Estimated by a model fitted to DFT

Q: What does ML-r2SCAN+rVV10 give for P4/mmm CuAu(101) on Pm-3m Mg3NF3(100) (remark: this method failed a lab check: work of separation)?
A: The work of separation is 1.09 J/m².

Q: What does ML-r2SCAN+rVV10 give for Ta₅Ge₃(110) on top of iron(110)?
A: The work of separation is 4.28 J/m².

Q: What does ML-r2SCAN+rVV10 give for bcc tungsten(110) on top of magnesium germanium phosphide (101) (remark: this method failed a lab check: work of separation)?
A: The work of separation is 2.99 J/m².

Task: estimate the ML-r2SCAN+rVV10 result for P4/mmm CoPt(001) on Fm-3m YH2(111).
Answer: work of separation 2.93 J/m²